Output of a DFT surrogate for known or invented materials (not simulated directly):

crystal; space group; method; hole mass [m_e]
monoclinic NaTiAs2O7; P2_1/c, No. 14; ML-r2SCAN+U; 12
K3Rb6Al2GaAs6; P63/mmc; ML-r2SCAN+rVV10; 2.2
rhombohedral Ba3AlWN5; R-3, No. 148; ML-r2SCAN meta-GGA; 3
triclinic C14H14O3P2S; P-1, No. 2; ML-r2SCAN+rVV10; 9
K3Ba2Cu7Se7; Cc; ML-r2SCAN+rVV10; 1.2
monoclinic MgMnO(AsO4); Cc, No. 9; ML-r2SCAN+U; 3.2
tetragonal Al3CrMo2O12; I4/mmm, No. 139; ML-r2SCAN+U; 3.0
C4H4CuIN2O; P-1; ML-r2SCAN+rVV10; 5
orthorhombic RaGeO3; Pbcm, No. 57; ML-r2SCAN meta-GGA; 5
monoclinic CsNaMnBr4; P2_1/m, No. 11; ML-r2SCAN+U+rVV10; 2.1
trigonal ZrTeS; P3m1, No. 156; ML-r2SCAN meta-GGA; 0.4
Ra2PdO3; Immm; ML-r2SCAN meta-GGA; 1.7
monoclinic Li2YGaTe4; P2_1, No. 4; ML-r2SCAN meta-GGA; 0.6
Cu3PdCl8; C2/m; ML-r2SCAN+rVV10; 5
cubic Rb2AgAsCl6; Fm-3m, No. 225; ML-r2SCAN+rVV10; 0.4
triclinic Na4MnSbO6; P1, No. 1; ML-r2SCAN+U; 10